Crystal, Symmetry, Functional, Result
Hf₅CoSb₂, No. 140, ML-r2SCAN, plasma frequency 2.59 eV
(111̄)-oriented Ca₄Sc₅Zn₅Si₂ surface, No. 3, ML-r2SCAN, adsorption energy of OH by r2SCAN -2.71 eV